Co₂NbGe(331) surface [Fm3̄m] by ML-r2SCAN meta-GGA → work function 4.61 eV
Sr3Hf10Mn6Si3As11 [Amm2] by ML-r2SCAN meta-GGA → plasma frequency 1.77 eV